Machine-learning estimates, not calculations

Compound & Method & Remark & Result \\
\hline
Nb2Se3 (10-1) on Pt3Si (110) & surrogate r²SCAN+rVV10 & - & work of separation per unit area 1.1 J/m² \\
NbAu2 (10-11) on Hf5Ge3 (10-11) & surrogate r²SCAN+rVV10 & - & work of separation per unit area 3.55 J/m² \\
OsP2 (010) on ZnGa2O4 (111) & surrogate r²SCAN+rVV10 & - & work of separation per unit area 1.89 J/m² \\
Cmcm YGe3(001) on R-3m Ge4As2Te7(0001) & surrogate r²SCAN+rVV10 & this method failed a lab check: work of separation & work of separation per unit area 0.77 J/m² \\
CuAu (101) in contact with TiC (001) (rock salt structure) & surrogate r²SCAN+rVV10 & this method has passed no lab check, and failed one on pairs that react & interface separation energy 1.98 J/m² \\
CoSi (111) on cubic HfO2 (111) & surrogate r²SCAN+rVV10 & this method failed a lab check: work of separation & work of separation per unit area 1.87 J/m² \\
Hf5Si3 (10-10) on B6As (10-11) & surrogate r²SCAN+rVV10 & this method failed a lab check: work of separation & work of separation per unit area 4.39 J/m² \\
Ag (100) on Nb5B6 (010) & surrogate r²SCAN+rVV10 & - & work of separation per unit area 2.83 J/m² \\
Ca (111) in contact with OsO2 (101) (rutile structure) & surrogate r²SCAN+rVV10 & this method has passed no lab check, and failed one on pairs that react & interface separation energy 3.07 J/m² \\
Ta2Ni (110) on Pt (111) & surrogate r²SCAN+rVV10 & - & work of separation per unit area 6.16 J/m² \\
InGaP2 (001) [zincblende (100)] on Ba2ZnO3 (001) & surrogate r²SCAN+rVV10 & - & work of separation per unit area 1.03 J/m² \\
hexagonal NbN (10-11) on SrGa4 (101) & surrogate r²SCAN+rVV10 & - & work of separation per unit area 2.66 J/m² \\
PtSi (100) on CuAu (001) & surrogate r²SCAN+rVV10 & - & work of separation per unit area 3.41 J/m² \\
Pt (100) on GaF3 (10-14) & surrogate r²SCAN+rVV10 & this method failed a lab check: work of separation & work of separation per unit area 0.67 J/m² \\
Os (10-10) on ScGe (111) & surrogate r²SCAN+rVV10 & - & work of separation per unit area 3.74 J/m² \\
Co2MnGe (110) on InGaN2 (100) [wurtzite (11-20)] & surrogate r²SCAN+rVV10 & this method failed a lab check: work of separation & work of separation per unit area 2.41 J/m² \\